Task: estimate the ML model of an optimally tuned hybrid with spin-orbit coupling result for Sn4GeS6 [Cc, no. 9].
Answer: estimated E_gap 2.0 eV

Q: What does ML-HSE06 hybrid DFT give for PbMg2HfO6 [Pmn2_1, no. 31]?
A: The estimated E_gap is 3.2 eV.